Estimated by a model fitted to DFT

tetragonal Pt2Si(101) on a monoclinic Bi2Ti4O11(201) substrate
functional: ML-predicted r2SCAN+rVV10
remark: this method failed a lab check: work of separation
ideal work of separation (W_sep): 0.88 J/m²

hexagonal NbSe2(0001) on a trigonal CdAs2O6(10-11) substrate
functional: ML-predicted r2SCAN+rVV10
remark: this method failed a lab check: work of separation
ideal work of separation (W_sep): 0.26 J/m²